Properties predicted by machine learning for real and hypothetical materials (not calculations).

At the ML-r2SCAN level, the Pt-Cu-Zn compound PtCu$_2$Zn$_8$ (space group Imm2) shows an ω$_p$ of 6.57 eV. According to ML-r2SCANh, potassium lithium tin telluride (KLiSn$_2$Te$_3$) (space group P6$_3$mc) has an ε$_s$ of 46.9. At the ML-PBEsol level, the (110) surface of Hf-V-Sn compound HfVSn (space group P4/nmm) shows an electron work function of 4.20 eV. According to ML-DD-RSH-CAM, K on Ba's site in Ba3Al4O9 (space group P-1) (remark: further charges may be stable) has a (0/+) level relative to the valence band maximum of 1.07 eV. At the ML-r2SCAN level, Hf2MnGa6Sn3Ir (space group P4/mmm) shows a shear modulus of 38.3 GPa. According to ML-r2SCAN, potassium protactinium oxide (K$_2$Pa$_4$O$_{11}$) (space group P$\bar{3}$) (temp. 300 K) has a monoisotopic lattice thermal conductivity of 2.43 W/(m K). At the ML-r2SCAN level, yttrium lanthanum boride (YLa$_3$B) (space group Pm$\bar{3}$m) shows a formation energy per atom of 0.02 eV per atom. At the ML-r2SCAN level, ruthenium vanadium oxide (RuVO$_4$) (space group C2/m) shows a shear modulus of 76 GPa. According to an ML model of the study of adsorption in HSE06+D4 (starting from r2SCAN's structures), a (0 1 2)-oriented Sn<sub>3</sub>NiPr surface (space group Cmmm) has an E$_{ads}$ of CH$_3$ (HSE06+D4) of 0.52 eV. At the ML-r2SCAN level, amorphous Sn57As29Zr14 oxide (remark: a learned potential made the glass) shows a low-frequency dielectric constant of 13.6. At the ML-r2SCAN+rVV10 level, Rb$_6$Zn$_3$SiTe$_7$Se (space group P$\bar{1}$) shows an electron effective mass of 0.87 m_0. According to ML-r2SCAN+rVV10 with HSE06 band edges, the fcc Ag(111)/cubic NaBr(100) contact (remark: this method failed a lab check) has an n-type Schottky barrier of 2.09 eV. According to ML-r2SCAN, the Cr-Ni compound CrNi$_5$ (space group Cmmm) has an ω$_p$ of 3.90 eV. According to ML-HSE06, ScFeO3 (space group Pnma) has an optical permittivity ε$_{opt}$ of 5.29. According to ML-HSE06+SOC, the junction between In$_{0.375}$Ga$_{0.625}$As$_{0.0625}$Sb$_{0.9375}$ and Al$_{0.3125}$In$_{0.6875}$As, pseudomorphic on Al$_{0.375}$Ga$_{0.625}$Sb(001) (remark: this method failed a lab check) has a conduction-band edge of In$_{0.6875}$Al$_{0.3125}$As above that of In$_{0.375}$Ga$_{0.625}$As$_{0.0625}$Sb$_{0.9375}$ of -0.32 eV. According to ML-HSE06, Ni$_2$MgB$_3$C$_3$O$_9$N$_3$ (space group R3) has an ε$_s$ of 5.77.